Properties predicted by machine learning (not simulated directly)

With ML-r²SCAN+U and HSE06, we obtain for CrNb$_{3}$(AsO$_{4}$)$_{6}$ (R3, rhombohedral) an electronic contribution to the dielectric constant of 3.38.

With ML-r²SCAN+rVV10, we obtain for a Mg$_{3}$Cd$_{2}$Ni$_{3}$S$_{8}$(001) slab (P2$_{1}$/m, monoclinic) (from the bulk band edges) an E$_{vac}$ − E$_{VBM}$ of 5.53 eV.

Calculations on amorphous B54Al29Si17 oxide with ML-DFT (r2SCAN) (remark: a learned potential made the glass) yield a zero-frequency dielectric constant of 4.46.

With ML-DFT (r2SCAN), we obtain for the crystalline WN/a-ZrO$_{2}$ interface (remark: a learned potential made the glass) an unrelaxed work of separation of 2.71 J m⁻².

With ML-r²SCAN+rVV10, we obtain for amorphous Si71Sr17Al12 oxide (remark: a learned potential made the glass) a ΔE$_{f}$ of -3.09 eV/atom.

Calculations on β-Al$_{1.25}$In$_{0.25}$Ga$_{0.5}$O$_{3}$/β-Ga$_{0.5}$Al$_{1.5}$O$_{3}$ on β-AlGaO$_{3}$($\bar{2}$01) with an ML model of a dielectric-dependent hybrid+SOC (remark: this method failed a lab check) yield a valence band offset E$_{v}$(β-Al$_{1.25}$In$_{0.25}$Ga$_{0.5}$O$_{3}$) − E$_{v}$(β-Al$_{1.5}$Ga$_{0.5}$O$_{3}$) of 0.37 eV.

Calculations on SrTiO$_{3}$/Pb$_{0.5}$Sr$_{0.5}$ZrO$_{3}$ on KTaO$_{3}$(001) with an ML model of a dielectric-dependent hybrid+SOC (remark: this method failed a lab check) yield a conduction band offset E$_{c}$(Sr$_{0.5}$Pb$_{0.5}$ZrO$_{3}$) − E$_{c}$(SrTiO$_{3}$) of 1.36 eV.

With ML-r²SCAN+rVV10, we obtain for monolayer BiOCl contacted by Ru(10$\bar{1}$1) an unrelaxed work of separation W$_{sep}$ of 0.64 J m⁻².